Learned estimates of DFT results for known or invented materials

## junction between In<sub>0.75</sub>Al<sub>0.1875</sub>Ga<sub>0.0625</sub>As and In<sub>0.25</sub>Al<sub>0.75</sub>As<sub>0.25</sub>Sb<sub>0.75</sub> grown on GaAs(001)
ML-HSE06 + spin-orbit coupling results
remark: this method failed a lab check
valence band offset ΔE<sub>v</sub> (positive if lower in In<sub>0.25</sub>Al<sub>0.75</sub>As<sub>0.25</sub>Sb<sub>0.75</sub>): -0.56 eV

## junction between ZnTe and Al<sub>0.75</sub>In<sub>0.25</sub>Sb grown on GaSb(001)
ML-HSE06 + spin-orbit coupling results
remark: this method failed a lab check
valence band offset ΔE<sub>v</sub> (positive if lower in In<sub>0.25</sub>Al<sub>0.75</sub>Sb): -0.53 eV